Estimates from a network trained on simulations for materials that may not exist (not calculations)

crystal; functional; electron injection barrier [eV]
Mo(110) on Si-ended La2SiO5(010) (X1 oxyorthosilicate structure); ML-r2SCAN+rVV10 with HSE06 band edges; 1.86
Al2O3(01−12) (corundum structure)–AgMg(110) interface; ML-r2SCAN+rVV10 with HSE06 band edges; 3.39
BaWO4(101) (scheelite structure)–Sn(100) interface; ML-r2SCAN+rVV10 with HSE06 band edges; 2.75
Mg2SiO4(100) (olivine structure)–Ti(0001) interface; ML-r2SCAN+rVV10 with HSE06 band edges; 2.07
Si3N4(0001) (β-silicon nitride structure)–TiAl(101) interface; ML-r2SCAN+rVV10 with HSE06 band edges; 3.47
Nb(110) on Y2SiO5(001) (X2 oxyorthosilicate structure); ML-r2SCAN+rVV10 with HSE06 band edges; 2.40
Au(111) on Bi2O3(010) (bismite structure); ML-r2SCAN+rVV10 with HSE06 band edges; 1.80
BaO-terminated BaZrO3(001) (cubic perovskite structure)–K(110) interface; ML-r2SCAN+rVV10 with HSE06 band edges; 0.77
Ni(001) on InTaO4(−111) (wolframite structure); ML-r2SCAN+rVV10 with HSE06 band edges; 2.01
TiAl(101) on NaTaO3(010) (orthorhombic perovskite structure); ML-r2SCAN+rVV10 with HSE06 band edges; 0.02
AlN(11−20) (wurtzite structure)–Al3Sc(111) interface; ML-r2SCAN+rVV10 with HSE06 band edges; 2.47
SrO-terminated SrTiO3(001) (cubic perovskite structure)–Ag(111) interface; ML-r2SCAN+rVV10 with HSE06 band edges; 1.64